Machine-learning estimates for possibly hypothetical materials.

ML-DFT-r2SCAN run on W (Pm-3n), dilute Pt solute finished: E_sol relative to the pure solute element = -0.06 eV